# Properties predicted by machine learning for materials that may not exist (not calculations)

ML-r2SCAN run on melt-quenched amorphous Co66P22Zr12 (remark: a learned potential made the glass; the modulus is about 15% above a fully relaxed glass's) finished: Young's modulus = 164 GPa
ML-r2SCAN run on Ti4ZnIr2W4 in P4/mmm, (103) surface finished: work function = 4.44 eV
ML-RPBE run on monoclinic Ta2Nb2C3 in C2/m, (31-1) face finished: adsorption energy of H by RPBE = -0.59 eV
ML-r2SCAN+U run on monoclinic Mn5V6Si3Hg10O36 in P21, neutral v_O defect, O-rich finished: formation energy = 1.70 eV
ML-HSE06 run on monoclinic PuSeCl in C2 finished: estimated band gap = 2.03 eV
ML-r2SCAN run on crystalline Nb3YC4/a-ZrO2 gate stack (remark: a learned potential made the glass; this method failed a lab check) finished: effective work function = 3.84 eV
ML-r2SCAN+rVV10 run on W-ended ditungsten boride (001) (CuAl2 structure) with a thallium(0001) overlayer (remark: this method failed a lab check) finished: work of separation = 2.24 J/m²
ML-r2SCAN with HSE06 band edges run on interface between La3Se4 and diamond(110) (remark: this method failed a lab check) finished: electron barrier = 3.78 eV
ML-r2SCAN+U run on monoclinic Li6CoOF6 in C2/m finished: mean electron effective mass = 21.6 m_e
ML-r2SCAN+rVV10 run on monoclinic Li3LaZr4Ge2Se6 in P21/m, (100) face finished: work function = 3.38 eV
ML-r2SCAN run on rhombohedral Na3Ca3Se2O6 in R-3 (remark: without LO-TO splitting) finished: highest zone-center phonon frequency = 679 cm-1
ML-r2SCAN+U run on triclinic NiNb2Te2O10 in P-1 finished: mean electron effective mass = 2.50 m_e
ML-r2SCAN with hybrid band edges run on a-La0.7Zr0.3O1.65 deposited on gallium arsenide (remark: a learned potential made the glass; this method failed a lab check) finished: electron barrier = 1.98 eV
ML-r2SCAN run on orthorhombic YMg3Cu2 in Pmc21 finished: estimated band gap = 0.00 eV
ML-r2SCAN+rVV10 run on amorphous Nb64Al28Hf8 oxide (remark: a learned potential made the glass) finished: Young's modulus = 86 GPa
ML-r2SCAN+rVV10 run on amorphous Sn49H38In13 oxide (remark: a learned potential made the glass) finished: Young's modulus = 107 GPa